All results below come from a machine-learned surrogate that estimates what the named method would give; none is a calculation or measurement. Some random noise has been added.

This section concerns the Si-on-Ge substitution located at the Ge(111)/Cr3Ge boundary (remark: an idealized interface), whose segregation energy (final minus initial energy as the dopant leaves the semiconductor interior for the best interface site) in estimated r2SCAN is about -0.89 eV.
Our estimated HSE06 estimate of the binding energy (neutral pair relative to its separate neutral parts, positive if bound) for interstitial H next to substitutional In on the B site in cubic BN is about 0.9 eV.
The value we adopt for the estimated r2SCAN relaxed interfacial work of separation of Au(111) on rock salt-type NbC(110) with Mg at 0.92 monolayer coverage trapped beneath the film (remark: not checked against measurements) is about 2.8 J/m2.
In the estimated r2SCAN+rVV10 description of Ni(111) deposited over B at a coverage of 1/2 ML on corundum-type Ga2O3(0001) (remark: this method failed a lab check: a work of adhesion's change between two substrates), the relaxed work of separation is 3.14 J/m².
Note on the interface between Rh(111) and ThO2(111) (fluorite structure) containing an amount of H equivalent to 0.33 ML (remark: not checked against measurements): relaxed interfacial work of separation with estimated r2SCAN is 0.89 J/m².
Estimated interfacial segregation energy for In on a host lattice site at the interface of SiGe(001) with an overlayer of Sr5Si3 (remark: an idealized interface) (estimated r2SCAN): about -0.7 eV.
The pair binding energy that estimated HSE06 assigns to one Mn atom in an interstitial position next to the Mn_Zn substitutional defect in zinc-blende ZnTe (remark: all defects neutral) is about 2.9 eV.
At the estimated r2SCAN level, the interface segregation energy for C on the Ge sublattice at the plane of contact between Zr5Si3 and Ge(110) (remark: an idealized interface) is -0.8 eV.
